Compound & Space group & Functional & Compression modulus [GPa] \\
\hline
ordered Mg$_{0.4}$Zn$_{0.6}$Te & P2$_1$ & ML-r2SCAN+rVV10 & 45.3 \\
Cu1 F12 Sb2 & Pm & ML-r2SCAN+rVV10 & 26.5 \\
Ce1 Cs2 F6 Tl1 & Fm-3m & ML-r2SCAN+U & 35.4 \\
Al2 Nb1 Zn1 & R-3 & ML-r2SCAN & 131 \\
Al1 Mo2 Ni2 O8 Sc1 & Pmma & ML-r2SCAN+U & 190 \\
Zn2AuSi2 & C2/m & ML-r2SCAN & 92 \\
Ca(IO3)2 & Cc & ML-r2SCAN+rVV10 & 34.6 \\
Ba2 Mg3 N6 Si2 & P-1 & ML-r2SCAN & 112 \\
As1 Ca1 Na1 & I4/m & ML-PBEsol & 36.1 \\
B1 Ga11 Pt27 & Cmm2 & ML-r2SCAN & 221 \\
C1 S2 Ti6 & C2/m & ML-PBEsol & 158 \\
Al5Cu2NO8 & C2/m & ML-r2SCAN & 193 \\